Within ML-r²SCAN, lithium iodide (No. 63) is found to have an estimated bandgap of 4.94 eV.
NaPd2Te3 (R-3m) was studied in ML-r²SCAN, where its estimated bandgap equals 0.24 eV.
Within ML-r²SCAN, Ca8Mg2Co3Bi12Ir5 (Cmmm) is found to have an estimated bandgap of 0.00 eV.
Within ML-r²SCAN+rVV10, osmium diselenide (No. 58) is found to have an estimated bandgap of 0.60 eV.
Within ML-r²SCAN, Ni2Rh3 (P21/m) is found to have an estimated bandgap of 0.00 eV.
Within ML-r²SCAN, Mn3HgTe4 (No. 215) is found to have an estimated bandgap of 1.24 eV.
Y2Ca2O5 (No. 14) was studied in ML-r²SCAN, where its estimated bandgap equals 4.28 eV.
Within ML-r²SCAN, Ga2Al3Zr (No. 10) is found to have an estimated bandgap of 0.00 eV.